Values estimated by a neural network for known or invented materials (not simulated directly).

| Compound | Space group | Case | Method | Energy to exchange two nearby atoms [eV] |
|---|---|---|---|---|
| PdSn6Bi2 | P-62m | Pd and Sn on each other's sites, charge: 0 | ML-DFT-r2SCAN | 0.9 |